The numbers that follow are not calculations or measurements: all are machine-learned estimates of what the specified method would give. Some random noise has been added.

Within the ML-predicted DFT-HSE06 approximation, the association energy (neutral defects, > 0 is attractive) for the V_Ge-Re_Ge associate in zinc blende Si0.5Ge0.5 (No. 216, chemically ordered alloy) takes the value 0.0 eV.
For a system consisting of the Ge<sub>C</sub>-Al<sub>i</sub> associate in diamond (carbon), the ML-predicted DFT-HSE06 binding energy (positive if they attract) (between neutral defects) is -0.3 eV.
Within ML-predicted DFT-HSE06, the overall binding energy for the SnAl2V cluster in Si-I (remark: all defects neutral) comes to about 2.9 eV.
Question: For a pair made of substitutional bismuth on the nitrogen site and substitutional bromine on the nitrogen site (Bi_N–Br_N) in GaN (gallium(III) nitride), what is the binding energy (positive if they attract) (between neutral defects) in ML-predicted DFT-HSE06? Answer: 0.2 eV.
Checked the ML-predicted DFT-HSE06 binding energy for neutral defects (energy cost of separating the pair) for a Ba–Cr defect pair (Ba_Ge–Crᵢ) in zinc-blende Si₀.₅Ge₀.₅ (ordered arrangement of the alloy atoms) and got about 2.4 eV.
Next is H on Ge's site next to Hf on Ge's site in zinc-blende SiGe (F-43m, an ordered alloy), where ML-predicted DFT-HSE06 puts the E_b (neutral pair from neutral constituents, positive if bound) at 2.3 eV.
For an extra F atom between lattice sites bound to a monovacancy with four C substituted in its first shell in diamond cubic Si (Fd$\bar{3}$m, No. 227), we find the ML-predicted DFT-HSE06 sequential binding energy (energy with which the preformed neutral cluster holds one further neutral interstitial) to be 1.7 eV.
Estimated work of separation after relaxation for the CuPd(110)/PtCoO₂(112̄0) (delafossite structure) interface after the addition of a sheet density of 5.2e14 S atoms per cm² (remark: this method has passed no lab check, and failed one on pairs that react) (ML-predicted r2SCAN+rVV10): 1.6 J/m².
The ML-predicted DFT-HSE06 functional places the E$_{bind}$ (energy released on pairing) for neutral pair from neutral constituents for a defect pair of the Mo interstitial and the Mn interstitial in CuAu-I ordered InGaAs$_2$ (alloy with ordered site occupancy) at about 2.14 eV.
With the ML-predicted DFT-r2SCAN functional, the work of separation (relaxed separated slabs minus the joined interface, per unit area, with the impurity on its preferred side) for an interface holding N at 3.1 atoms per nm² between Ag(001) and W₂C(111) (ζ-Fe2N structure) (remark: not checked against measurements) works out to 1.0 J/m².
Estimated binding energy (positive if they attract) (between neutral defects) for the lithium–nitrogen complex (Li_Ge–Nᵢ) in rutile GeO₂ (ML-predicted DFT-HSE06): about 3.5 eV.
According to ML-predicted DFT-HSE06, the binding energy (positive if they attract) (between neutral defects) for a vacancy of O next to W on Si's site in Si2N2O (Cmc21) equals 3.25 eV.
Turning to a complex of an interstitial platinum atom and an interstitial tantalum atom in ceria (CeO<sub>2</sub>) (Fm-3m, no. 225), the ML-predicted DFT-HSE06 E<sub>bind</sub> (neutral defects, positive means attraction) amounts to about 0.1 eV.
Method: ML-predicted DFT-HSE06; property: binding energy (positive if they attract) (between neutral defects); structure: the Mo-Sc pair (Mo_Zr–Sc_i) in tetragonal zirconium(IV) silicate (I41/amd); value: 5.4 eV.
If you need the relaxed separation work for the Sn(100)-on-Ta₂O₅(100) (B-type pentoxide structure) interface carrying B at an areal density of 13.1 nm^-2 (remark: this method failed a lab check: a work of adhesion's change between two substrates), ML-predicted r2SCAN+rVV10 gives 0.72 J/m².
Property: binding energy (positive if they attract) (between neutral defects); system: a complex of a substitutional bromine impurity and interstitial carbon in germanium (Ge); ML-predicted DFT-HSE06 value: about 2.06 eV.
